Approximate values from a learned model for possibly hypothetical materials (not simulated directly).

With ML-r²SCAN+rVV10, we obtain for monolayer Bi2Se3 on Au(100) an energy per unit area to separate the interface into unrelaxed slabs of 0.76 J m-2. Calculations on monolayer h-BN on TiTe2 with ML-r²SCAN+rVV10 yield an energy per unit area to separate the interface into unrelaxed slabs of 0.25 J m-2. With ML-r²SCAN+rVV10, we obtain for the RuAl(110)/1L PbI2 junction an energy per unit area to separate the interface into unrelaxed slabs of 1.23 J m-2. Calculations on the Pb(100)/1L antimonene junction with ML-r²SCAN+rVV10 yield an energy per unit area to separate the interface into unrelaxed slabs of 0.38 J m-2. With ML-r²SCAN+rVV10, we obtain for the Pd(110)/1L SnS junction an energy per unit area to separate the interface into unrelaxed slabs of 3.01 J m-2. With ML-r²SCAN+rVV10, we obtain for monolayer GaS on Rh(100) an energy per unit area to separate the interface into unrelaxed slabs of 1.46 J m-2. Calculations on the Pb(111)/1L PtTe2 junction with ML-r²SCAN+rVV10 yield an energy per unit area to separate the interface into unrelaxed slabs of 0.53 J m-2. With ML-r²SCAN+rVV10, we obtain for the TiN(100)/1L PbI2 junction an energy per unit area to separate the interface into unrelaxed slabs of 0.40 J m-2. Calculations on monolayer PbI2 on Sb(0001) with ML-r²SCAN+rVV10 yield an energy per unit area to separate the interface into unrelaxed slabs of 0.19 J m-2. Calculations on monolayer MoTe2 on RuAl(110) with ML-r²SCAN+rVV10 yield an energy per unit area to separate the interface into unrelaxed slabs of 1.53 J m-2. With ML-r²SCAN+rVV10, we obtain for the Zr(0001)/1L WSe2 junction an energy per unit area to separate the interface into unrelaxed slabs of 1.81 J m-2. With ML-r²SCAN+rVV10, we obtain for the Hf(0001)/1L phosphorene junction an energy per unit area to separate the interface into unrelaxed slabs of 5.05 J m-2.